The following values are all machine-learning estimates of the named functional's results, rather than calculations or measurements. Some random noise has been added.

The value we adopt for the ML-estimated HSE06 E_bind (isolated defects minus complex) for neutral defects of an oxygen monovacancy paired with the tungsten interstitial in tetragonal SnO is about 0.0 eV.
The table lists the ML-estimated HSE06 pairing energy (positive if bound) for neutral defects for C_O-F_i in cubic scandium oxide as 1.2 eV.
Evaluating the pair binding energy (energy of the isolated neutral defects minus that of the neutral pair) for the product of a single Ag adatom falling into the V_Mo defect in MoTe2 monolayer with ML-estimated HSE06 gives about 2.1 eV.
We report the ML-estimated HSE06 binding energy (positive if they attract) (between neutral defects) for the Ru–Mo complex (Ru_i–Mo_i) in sinoite (disilicon dinitride oxide) as 3.14 eV.
In ML-estimated HSE06, the pair binding strength (energy by which the neutral pair lies below its separate neutral constituents) associated with an adsorbed Zn atom with P on the Se sublattice as its nearest neighbour in WSe2 monolayer is 2.0 eV.
According to ML-estimated HSE06, the association energy (neutral pair from neutral constituents, positive if bound) for Sb on Zn's site next to Sc on Zn's site in zinc-blende ZnS (F-43m) equals 0.70 eV.
The short answer is that the ML-estimated HSE06 E_bind (neutral pair from neutral constituents, > 0 is attractive) for Si_Ga–Sn_In in indium gallium zinc oxide (InGaZnO4) (P2/m, ordered arrangement of the alloy atoms) is -0.1 eV.
In ML-estimated HSE06, the binding energy (positive if they attract) (between neutral defects) associated with a Fe–Ta defect pair (Fe(Ga)–Ta(Ga)) in cubic GaAs is 1.0 eV.
Note on one Zn atom adsorbed on the sheet paired with an extra Co atom on the monolayer at nearest-neighbour distance in MoTe2 monolayer (remark: all defects neutral): pairwise binding energy with ML-estimated HSE06 is about 1.9 eV.
Result for a zirconium–cobalt defect pair (Zr_{Be}–Coᵢ) in wurtzite beryllium monoxide, ML-estimated HSE06 level, pair binding energy for neutral pair from neutral constituents (positive = bound): 0.2 eV.
With exchange and correlation described by ML-estimated HSE06, the binding energy (positive if they attract) (between neutral defects) for vanadium on Si's site next to Zr on Si's site in HfSiO4 (I41/amd) is 0.31 eV.
The predicted association energy (neutral defects, positive = bound) for a Sc_i-La_In pair in bixbyite In2O3, using ML-estimated HSE06, is 0.61 eV.
